| compound | symmetry | functional | electron-phonon resistivity at 300 K [μΩ·cm] |
|---|---|---|---|
| Sr7CaMg8O24 | Pm-3m | ML-GGA-PBEsol | 37 |
| Ti5Te | Cmmm | ML-GGA-PBEsol | 129 |